Estimated by a model fitted to DFT

According to ML-estimated r2SCAN+rVV10, Pm-3m YbPd(110) deposited on Ibam Ba2ZnAs2(110) (remark: this method failed a lab check: work of separation) has a W_sep of 0.9 J m⁻². According to ML-estimated r2SCAN+rVV10, P6/mmm BaAg5(0001) deposited on P4/mmm NbIr(101) has a W_sep of 2.6 J m⁻². At the ML-estimated r2SCAN+rVV10 level, P63/mmc Ti(0001) deposited on R-3c Ti2O3(0001) shows a W_sep of 3.6 J m⁻². At the ML-estimated r2SCAN+rVV10 level, P42/mnm CoF2(100) on P42/mnm ZnF2(110) shows a W_sep of 0.8 J m⁻². According to ML-estimated r2SCAN+rVV10, P-3m1 La2O2S(0001) deposited on Fm-3m LiI(111) has a W_sep of 0.9 J m⁻². At the ML-estimated r2SCAN+rVV10 level, Pm-3m TbZn(111) on P213 FeSi(110) (remark: this method failed a lab check: work of separation) shows a W_sep of 3.4 J m⁻². According to ML-estimated r2SCAN+rVV10, Pnma SrNbO3(101) deposited on F-43m GaAs(100) (remark: this method failed a lab check: work of separation) has a W_sep of 1.6 J m⁻². At the ML-estimated r2SCAN+rVV10 level, Pm-3m HoMg(110) deposited on Pnma TiSi(001) shows a W_sep of 2.5 J m⁻². At the ML-estimated r2SCAN+rVV10 level, Pm-3m HoTl(110) deposited on Pnma Cd2GeAs4(001) (remark: this method failed a lab check: work of separation) shows a W_sep of 1.5 J m⁻². According to ML-estimated r2SCAN+rVV10, C2/m Sr2Ru3O10(10-1) deposited on Fm-3m CaS(100) (remark: this method failed a lab check: work of separation) has a W_sep of 1.1 J m⁻². According to ML-estimated r2SCAN+rVV10, I4/mmm OsAl2(101) deposited on C2/c ZrMo2O8(11-1) has a W_sep of 1.9 J m⁻². At the ML-estimated r2SCAN+rVV10 level, Cmcm CaAg(001) deposited on F-43m ZnSe(110) (remark: this method failed a lab check: work of separation) shows a W_sep of 1.2 J m⁻².